{"compound": "KCsGeSeS2", "space_group": "C2/m, #12", "system": "interstitial K (K(i)) diffusion, ion charge: 1, path: the easiest", "method": "ML-HSE06 on a learned potential's paths", "migration barrier [eV]": 0.2}
{"compound": "Sc3In contact on GaN (0001)", "method": "ML-r2SCAN", "interface energy [J/m²]": -2.9}
{"compound": "amorphous Ga11Se89", "method": "ML-HSE06", "remark": "a learned potential made the glass", "estimated gap without tail states [eV]": 1.9}
{"compound": "amorphous Ni83Zr12Co5", "method": "ML-r2SCAN", "remark": "a learned potential made the glass", "formation energy [eV/atom]": -0.1}
{"compound": "Sc8ICl7O8", "space_group": "P2_1, #4", "system": "at 300 kelvin", "method": "ML-r2SCAN", "isotopically pure lattice thermal conductivity [W/(m K)]": 2.4}
{"compound": "amorphous ZrO2–MgNi interface", "method": "ML-r2SCAN", "remark": "a learned potential made the glass; this method failed a lab check", "effective work function [eV]": 3.6}
{"compound": "LiTbGe(11-20) surface", "space_group": "P6_3/mmc, #194", "method": "ML-r2SCAN", "surface energy [J/m2]": 1.2}
{"compound": "orthorhombic Ta3N5 (001) on top of tetragonal CdSiAs2 (101)", "method": "ML-r2SCAN+rVV10 with HSE06 band edges", "valence offset (film less substrate) [eV]": -1.1}
{"compound": "ScBiO3", "space_group": "R3m, #160", "system": "Zr-on-Sc substitution", "method": "ML-r2SCAN+rVV10 with HSE06 band edges", "remark": "further charges may be stable", "transition level above valence band (0/-1) [eV]": 3.6}
{"compound": "RuSiAs", "space_group": "Pnma, #62", "method": "ML-PBEsol", "estimated band gap [eV]": 0.0}
{"compound": "PbHfO3–SrTi0.75Ge0.25O3 heterointerface (substrate: SrZr0.25Ti0.75O3(001))", "method": "an ML model of a dielectric-dependent hybrid + SOC", "remark": "this method failed a lab check", "hole barrier from the first layer into the second [eV]": 0.7}
{"compound": "RuZrNO2", "space_group": "R-3m, #166", "method": "ML-HSE06", "estimated band gap [eV]": 0.0}
{"compound": "Pr2Au3Y5", "space_group": "Cmc21", "method": "ML-r2SCAN", "phonon-limited resistivity at 300 K [μΩ cm]": 193}
{"compound": "melt-quenched amorphous Ga–Sb–Te–Se (55 at.% Ga, 11 at.% Sb, 18 at.% Te and 16 at.% Se)", "method": "ML-r2SCAN+rVV10", "remark": "a learned potential made the glass", "density [g/cm³]": 5.4}
{"compound": "HfZr9In2", "space_group": "Pmmm", "method": "ML-r2SCAN", "bulk modulus [GPa]": 96}
{"compound": "ZnO–MgZnO (Mg content 25%) heterointerface (substrate: Cd0.125Zn0.875O(10−10))", "method": "ML-HSE06 + SOC", "remark": "this method failed a lab check", "electron barrier from the first layer into the second [eV]": 0.3}
{"compound": "HgMgSi2P4", "space_group": "I-4, #82", "system": "Tb-on-Hg substitution, in the growth limit that most favours this defect", "method": "ML-r2SCAN with HSE06 band edges", "remark": "further charges may be stable", "formation energy with Fermi level in mid gap [eV]": 1.6}
{"compound": "amorphous Al2O3–crystalline Nb3HfC4 interface", "method": "ML-r2SCAN", "remark": "a learned potential made the glass", "unrelaxed work of separation [J/m²]": 1.3}
{"compound": "melt-quenched amorphous Hf-Al-Sr-O-N (cation ratio Hf:Al:Sr = 79:16:5, N/(N+O) = 0.29)", "method": "ML-r2SCAN+rVV10", "remark": "a learned potential made the glass", "Young's modulus [GPa]": 153}
{"compound": "melt-quenched amorphous HfZnSnOx (Hf:Zn:Sn = 49:30:21)", "method": "ML-r2SCAN+rVV10", "remark": "a learned potential made the glass", "formation energy [eV/atom]": -2.8}
{"compound": "GaAs0.125P0.875/Al0.8125Ga0.1875P on GaAs(110)", "method": "ML-HSE06 + SOC", "remark": "this method failed a lab check", "hole barrier from the first layer into the second [eV]": 0.5}
{"compound": "Rh9Zr2Sc5La4B16", "space_group": "P6/mmm, #191", "method": "ML-PBEsol", "estimated band gap [eV]": 0.0}
{"compound": "SrZrTeO6", "space_group": "P312", "method": "ML-r2SCAN", "static dielectric constant": 11}
{"compound": "Sc4Co3Ga16", "space_group": "P4/mmm", "system": "Ga and Co on each other's sites, charge: 0", "method": "ML-r2SCAN", "energy to exchange two nearby atoms [eV]": 1.9}
{"compound": "Al2SrO4", "space_group": "Pnma, #62", "method": "ML-r2SCAN, quasi-harmonic to first order", "mean linear thermal expansion at 300 K by r2SCAN [10⁻⁶/K]": 9}
{"compound": "Co2KN2(301) surface", "space_group": "I4/mcm, #140", "method": "ML-r2SCAN", "surface energy [J/m2]": 0.5}
{"compound": "MnCHfO5", "space_group": "Pbca", "system": "at 300 K", "method": "ML-r2SCAN", "isotopically pure lattice thermal conductivity [W/(m K)]": 2.8}
{"compound": "zinc-blende MgTe", "system": "interstitial Mg (Mg(i)) diffusion, ion charge: 2, path: the easiest", "method": "ML-r2SCAN on a learned potential's paths", "migration barrier [eV]": 0.7}
{"compound": "InCuSeS(015) surface", "space_group": "Imm2, #44", "method": "ML-r2SCAN", "surface energy [J/m2]": 0.5}
{"compound": "BaPd4O8", "space_group": "R-3m", "method": "ML-r2SCAN", "estimated band gap [eV]": 0.0}
{"compound": "amorphous Hf69Pt31 oxide", "method": "ML-r2SCAN with HSE06's shift", "remark": "a learned potential made the glass; this method failed a lab check", "estimated Tauc gap [eV]": 4.1}
{"compound": "Sb3GeTe6", "space_group": "P321, #150", "system": "neutral Te monovacancy, tellurium-rich environment", "method": "ML-r2SCAN+rVV10", "formation energy [eV]": 1.1}